Estimates, from a fitted model

For each compound: ML-estimated fundamental band gap [electron-volts]; ML-estimated Debye θ [kelvin]; ML-estimated static relative permittivity; ML-estimated thermal conductivity κ [W/(m K)]
K₁.₉₈Rb₀.₀₂PtC₂ (P3̄m1): 1.81 232 11.4 3.0
Sr₂EuGaTe₅: 1.16 163 13.5 0.68
AgAs₄K₃Li₈: 1.51 323 11.6 2.0
RbNaSiF₆: 9.91 276 5.01 1.4
ordered Na₃Al₂TlTe₄.₅Se₀.₅: 1.88 151 14.6 0.47
BiSe₂: 0.72 150 65 1.1
In2Cu0.9Ag0.1S3.5: 1.44 251 12.6 2.2
Bi1.7Nb0.3S2O9: 3.13 305 19.4 1.7
In₃AsTe₃ (Cm): 0.72 172 15.1 1.2
CeEr₃S₆: 1.48 282 16.9 1.3
SnTe₀.₉₆Zr₀.₀₄: 0.24 195 163 2.3
Dy₀.₈₄Al₀.₁₆NbO₄: 4.57 441 18.5 2.2
Mn0.48Zn0.52SiN2: 3.79 692 10.1 12
BaGaSnI: 0.93 178 15.1 1.4
LaCo₀.₅Mg₀.₅AsO: 0.73 319 22.7 2.6
Ba₂TiO₃I₂: 3.15 198 10.8 1.6
Bi₀.₆₁Sb₁.₃₉Te₃: 0.16 165 180 1.2
SnSe1.75Te0.25: 0.98 177 20.7 2.3
MgCu₂PbS₄: 1.30 260 11.7 2.3
Li₂ZnGe₀.₁Sn₀.₉Se₄: 1.91 238 8.7 3.0
RbBePO₄: 7.70 480 5.8 3.0
HfS0.2Se1.8 (P-3m1): 1.18 197 32.2 3.9
Al0.78Ga0.22P: 2.45 501 10.0 26
HfGa2Cl5: 3.63 148 13.1 0.9
Tb(CuO)₃: 2.21 294 12.3 1.4
SCl₄: 3.26 151 4.76 1.3
BaCdGeTe₄: 1.26 152 12.1 0.64
KBiP₂S₁.₂Te₄.₈: 0.93 145 21.7 0.57
Ba₃Cd₃Cu₆Sn₂Se₁₆: 1.35 202 12.9 0.69
SrTl₂GeS₄ (P3₂21): 2.48 177 21.5 0.58
Ca₂TiSnO₆: 3.41 590 34.4 3.3
CsSbCO3F: 4.40 207 9.4 0.8